amorphous Si70Ir16La14 oxynitride with 14% N by ML-DFT (r2SCAN) (remark: a learned potential made the glass) → per-atom formation energy -2.6 eV per atom
amorphous La68Mg25Te7 oxide by ML-DFT (r2SCAN) (remark: a learned potential made the glass) → per-atom formation energy -3.1 eV per atom
amorphous Si54La41Ta5 oxynitride with 40% N by ML-DFT (r2SCAN) (remark: a learned potential made the glass) → per-atom formation energy -2.5 eV per atom
non-crystalline Ta-Si-Sr-Ti-O (cation ratio Ta:Si:Sr:Ti = 55:27:12:6) by ML-DFT (r2SCAN) (remark: a learned potential made the glass) → per-atom formation energy -3.0 eV per atom
non-crystalline Si-Y-O (cation ratio Si:Y = 55:45) by ML-DFT (r2SCAN) (remark: a learned potential made the glass) → per-atom formation energy -3.3 eV per atom
amorphous Al46Sr24Si16Mg14 oxide by ML-DFT (r2SCAN) (remark: a learned potential made the glass) → per-atom formation energy -3.1 eV per atom
amorphous Se74Sr26 oxide by ML-DFT (r2SCAN) (remark: a learned potential made the glass) → per-atom formation energy -1.9 eV per atom
amorphous S47Si13Sb9As25Te6 by ML-r2SCAN+D3 (remark: a learned potential made the glass) → per-atom formation energy -0.3 eV per atom
non-crystalline Ge₂₈.₇Sc₇.₆O₅₃.₅N₁₀.₂ by ML-DFT (r2SCAN) (remark: a learned potential made the glass) → per-atom formation energy -2.1 eV per atom
non-crystalline germanium-antimony-tellurium (23 at.% Ge, 8 at.% Sb and 69 at.% Te) by ML-r2SCAN+D3 (remark: a learned potential made the glass) → per-atom formation energy 0.1 eV per atom
non-crystalline Si₂₀.₅Al₁₆.₉Sc₂.₈O₃₈.₃N₂₁.₅ by ML-DFT (r2SCAN) (remark: a learned potential made the glass) → per-atom formation energy -2.3 eV per atom
non-crystalline germanium-arsenic-tellurium-selenium (4 at.% Ge, 14 at.% As, 40 at.% Te and 42 at.% Se) by ML-r2SCAN+D3 (remark: a learned potential made the glass) → per-atom formation energy 0.0 eV per atom
non-crystalline Si₁₉.₆Al₁₄Sc₃.₃O₅₈.₆N₄.₄ by ML-DFT (r2SCAN) (remark: a learned potential made the glass) → per-atom formation energy -2.9 eV per atom
non-crystalline Ti₁₇.₉Si₁₇.₉O₄₈.₇N₁₅.₄ by ML-DFT (r2SCAN) (remark: a learned potential made the glass) → per-atom formation energy -2.4 eV per atom
non-crystalline Si₂₀.₃Al₁₉.₅O₄₀.₃N₁₉.₈ by ML-DFT (r2SCAN) (remark: a learned potential made the glass) → per-atom formation energy -2.3 eV per atom
non-crystalline Si₁₈.₂Y₁₆.₇Ta₃O₄₈.₅N₁₃.₇ by ML-DFT (r2SCAN) (remark: a learned potential made the glass) → per-atom formation energy -2.9 eV per atom
amorphous Sb56Al26Y10Sr8 oxynitride with 28% N by ML-DFT (r2SCAN) (remark: a learned potential made the glass) → per-atom formation energy -1.9 eV per atom
amorphous As57Ti34Y9 oxide by ML-DFT (r2SCAN) (remark: a learned potential made the glass) → per-atom formation energy -2.4 eV per atom
amorphous Mg52Al27Sc21 oxide by ML-DFT (r2SCAN) (remark: a learned potential made the glass) → per-atom formation energy -3.1 eV per atom
amorphous Si47La31Y22 oxide by ML-DFT (r2SCAN) (remark: a learned potential made the glass) → per-atom formation energy -3.4 eV per atom
amorphous As35Si7Sb5Te53 by ML-r2SCAN+D3 (remark: a learned potential made the glass) → per-atom formation energy 0.1 eV per atom
non-crystalline Si₂₄.₇Al₇.₈La₆.₇O₄₀.₁N₂₀.₇ by ML-DFT (r2SCAN) (remark: a learned potential made the glass) → per-atom formation energy -2.4 eV per atom
amorphous As49Y43Ta8 oxynitride with 30% N by ML-DFT (r2SCAN) (remark: a learned potential made the glass) → per-atom formation energy -2.3 eV per atom
non-crystalline titanium-germanium-tellurium-selenium (6 at.% Ti, 31 at.% Ge, 14 at.% Te and 49 at.% Se) by ML-r2SCAN+D3 (remark: a learned potential made the glass) → per-atom formation energy -0.2 eV per atom